Formula & Space group & Functional & Phonon contribution to the Helmholtz free energy (T = 1000 K) [meV/atom] \\
\hline
Au₄Co₅Sb₅ (gold cobalt antimonide) & I4̄, No. 82 & ML-r2SCAN & -460 \\
RbFeTe₂ (rubidium iron telluride) & C2/c, No. 15 & ML-r²SCAN+rVV10 & -535 \\
In₂SiSbS₂ & P1̄, No. 2 & ML-r²SCAN+rVV10 & -424 \\
Sr2Si5N8 & Cc & ML-r2SCAN & -119 \\
Sr₆Ni₅S₁₅ (strontium nickel sulfide) & R32, No. 155 & ML-r²SCAN+U & -356 \\
lithium metaarsenate (LiAsO₃) & R3̄, No. 148 & ML-r2SCAN & -141 \\
AgScS₂ (silver scandium sulfide) & P2₁, No. 4 & ML-r2SCAN & -399 \\
Cs₄PdGe₂O₇ & P1̄, No. 2 & ML-r2SCAN & -351 \\
intermetallic TiMn₂ & P6₃/mmc, No. 194 & ML-r2SCAN & -315 \\
LiAlBr4 & P21/c & ML-r²SCAN+rVV10 & -464 \\
Np(P2S6)2 & I41/a & ML-r2SCAN & -320 \\
Sr₂CaCu₂HgO₆ & P4/mmm, No. 123 & ML-r2SCAN & -297 \\